Surrogate-model predictions

Q: What does estimated HSE06 hybrid DFT give for substitutional As on the N site adjacent to Co in an interstitial position in w-AlN?
A: The association energy (positive means attraction) for (As_{N}–Co_{i})^3+ formed from As_{N}^+ + Co_{i}^2+ is -0.01 eV.

Q: What does estimated r2SCAN meta-GGA give for diffusion of F-site N via F vacancies in orthorhombic YF3 in Pnma, no. 62 (+1 charge state)?
A: The migration barrier is 0.82 eV.

Q: What does ML-estimated HSE06 hybrid DFT give for substitutional N on the S site adjacent to substitutional Si on the Mo site in 2H-MoS2 (remark: shallow levels aren't counted)?
A: The acceptor ionization energy (0/-) is 0.21 eV.

Q: What does ML-HSE06 hybrid DFT give for B on Si's site next to Sn on Si's site in β-Si3N4 in P63/m (remark: shallow levels aren't counted)?
A: The (-/3-) level's depth below the conduction band minimum is 1.09 eV.

Q: What does ML-HSE06 hybrid DFT give for Fe in an interstitial position adjacent to a native Zn interstitial in wurtzite ZnO in P6_3mc, no. 186?
A: The association energy (positive means attraction) for (Fe_{i}–Zn_{i})^+ formed from Fe_{i}^0 + Zn_{i}^2+ + e⁻ is 0.45 eV.

Task: estimate the ML-predicted r2SCAN meta-GGA result for diffusion of Ti-site Se via Ti vacancies in C54 TiSi2 in Fddd, no. 70.
Answer: migration barrier 4.09 eV

Q: What does estimated HSE06 hybrid DFT give for substitutional P on the F site adjacent to substitutional Zr on the Ca site in cubic CaF2?
A: The association energy (positive means attraction) for (P_{F}–Zr_{Ca})^2+ formed from P_{F}^0 + Zr_{Ca}^2+ is 1.27 eV.

Q: What does surrogate HSE06 hybrid DFT give for substitutional N on the O site adjacent to substitutional N on the O site in monoclinic HfO2 in P2_1/c, no. 14?
A: The association energy (positive means attraction) for (N_{O}–N_{O})^2- formed from N_{O}^- + N_{O}^- is -0.29 eV.